Q: What does ML-DFT (r2SCAN) give for hexagonal Sn$_5$Sb [P6/mmm, #191]?
A: The predicted electronic band gap is 0.00 eV.

Q: What does ML-DFT (r2SCAN) give for tetragonal La$_9$Pa$_4$Ge$_{12}$Os$_2$Pt$_6$S$_6$ [P4mm, #99]?
A: The predicted electronic band gap is 0.00 eV.

Q: What does ML-DFT (r2SCAN) give for LiZn2GaS4 [I-42m]?
A: The predicted electronic band gap is 3.11 eV.

Q: What does ML-DFT (r2SCAN) give for orthorhombic Ba$_3$Mg$_4$Ge$_3$O$_{13}$ [Pmmn, #59]?
A: The predicted electronic band gap is 4.38 eV.